Task: estimate the ML-r2SCAN result for FeRh4Ga2Sn [P4/mmm].
Answer: mean interband ε2 from 800 to 2500 nm 25

Task: estimate the ML-r2SCAN result for Ac3B3AsP2Ru3 [R3m, #160].
Answer: mean interband ε2 from 800 to 2500 nm 19

Q: What does ML-r2SCAN give for BaNb4O6 [P4/mmm, #123]?
A: The mean interband ε2 from 800 to 2500 nm is 11.

Task: estimate the ML-r2SCAN result for Zr2Ti2GeSi [P4mm].
Answer: mean interband ε2 from 800 to 2500 nm 27

Task: estimate the ML-r2SCAN result for Hf44PtB90 [Cmmm, #65].
Answer: mean interband ε2 from 800 to 2500 nm 34

Task: estimate the ML-r2SCAN result for ZrIrAl5 [P4/mmm].
Answer: mean interband ε2 from 800 to 2500 nm 20

Task: estimate the ML-r2SCAN result for W3AlSi [P4/nmm, #129].
Answer: mean interband ε2 from 800 to 2500 nm 22

Q: What does ML-r2SCAN give for Y2Zn13Ga5Ni2 [P4/mmm, #123]?
A: The mean interband ε2 from 800 to 2500 nm is 46.

Q: What does ML-r2SCAN give for Mg12Be18Zn3Fe2Bi5 [Amm2]?
A: The mean interband ε2 from 800 to 2500 nm is 41.

Q: What does ML-r2SCAN give for MoCr2 [I4/mmm, #139]?
A: The mean interband ε2 from 800 to 2500 nm is 26.

Q: What does ML-r2SCAN give for Zn5In6Ga10Cu4Au2 [P21/m, #11]?
A: The mean interband ε2 from 800 to 2500 nm is 79.

Task: estimate the ML-r2SCAN result for La2Co3MgAs4 [P-4m2].
Answer: mean interband ε2 from 800 to 2500 nm 22